Machine-learning estimates, not calculations

crystal; symmetry; system; method; result
zinc-blende GaP; F-43m; magnesium on the gallium site next to a missing gallium atom; ML-predicted HSE06; charge-conserving binding energy for Mg_Ga(-1) + v_Ga(0) → Mg_Ga–v_Ga(-1) 0.26 eV
α-quartz SiO2; -; one C atom in place of a host Si atom in the first coordination shell of one Li atom in place of a host Si atom; ML-predicted HSE06; binding energy (positive if they attract) (C_Si(+1) + Li_Si(+1) → C_Si–Li_Si(+2)) 1.22 eV
diamond; -; complex of the Mn interstitial and the C_i defect at nearest-neighbour separation; surrogate HSE06; binding energy (positive if they attract) (between neutral defects) 5.68 eV
4H-SiC; -; extra, interstitial Fe atom next to an extra, interstitial O atom; ML-predicted HSE06; binding energy (positive if they attract) (Fermi level at the valence band's top) 0.83 eV
β-Ga2O3; C2/m; Cu on Ga's site next to Mg on Ga's site; ML-predicted HSE06; pair binding energy at total charge -3 -0.74 eV
monoclinic HfO2; P21/c; I_O substitutional defect as a nearest neighbour of the C-on-O substitution; ML-estimated HSE06; complex binding energy, C_O(+6) + I_O(+1) → C_O–I_O(+7) -0.15 eV
cuprite (Cu2O); -; Sc on Cu's site next to interstitial F; surrogate HSE06; binding energy (attraction positive) for Sc_Cu(+1) + F_i(-1) → Sc_Cu–F_i(0) 1.07 eV
wurtzite AlN; P63mc; V_Al vacancy paired with a Mn_i interstitial; ML-predicted HSE06; pair binding energy (v_Al(+1) + Mn_i(+2) → v_Al–Mn_i(+3)) 3.72 eV
A-La2O3; -; nearest-neighbour configuration of an extra C atom between lattice sites and one W atom in place of a host La atom; surrogate HSE06; pair binding energy for a Fermi level at the conduction band's bottom 0.79 eV
β-Si3N4; -; Ca_Si substitution beside aluminum substituting for silicon; ML-predicted HSE06; fixed-charge binding energy for Al_Si(-1) + Ca_Si(-1) → Al_Si–Ca_Si(-2) -0.29 eV
argutite (GeO2); -; Sc_Ge-Zr_Ge complex; ML-estimated HSE06; binding energy (positive if they attract) (Sc_Ge(-1) + Zr_Ge(0) → Sc_Ge–Zr_Ge(-1)) 0.1 eV
zinc-blende ZnSe; -; nearest-neighbour pair of H at an interstitial site and Si occupying one Zn site; ML-predicted HSE06; binding energy when E_F lies at the valence band's top -0.62 eV
zinc-blende ZnS; -; Y at a site normally held by Zn adjacent to the Be_i defect; ML-HSE06; energy released by the reaction Y_Zn(+1) + Be_i(+2) → Y_Zn–Be_i(+3) -0.72 eV
bixbyite Y2O3; -; complex of interstitial carbon and an extra, interstitial oxygen atom; ML-predicted HSE06; binding energy of the complex formed via C_i(+4) + O_i(0) → C_i–O_i(+4) 0.39 eV
c-Si; -; Fe_i defect adjacent to one Ni atom in an interstitial position; surrogate HSE06; charge-neutral pair binding energy 0.18 eV
wurtzite GaN; P63mc; nearest-neighbor pair of a Mn atom occupying a Ga site and a Mn_Ga substitution; estimated HSE06; binding energy (positive if they attract) (Mn_Ga(+1) + Mn_Ga(+1) → Mn_Ga–Mn_Ga(+2)) 0.15 eV